ML estimates for known or invented materials (not simulated directly):

ML-r2SCAN run on Y2Zr8O19 [P-4m2], (112) surface finished: surface energy = 1.18 J/m2
an ML model of a dielectric-dependent hybrid + spin-orbit coupling run on junction between NaTaₓSb₁₋ₓO₃ (x = 0.5) and SrₓPb₁₋ₓHfO₃ (x = 0.5) on a (001) KTaO₃ substrate (remark: this method failed a lab check) finished: electron barrier from the first layer into the second = 0.31 eV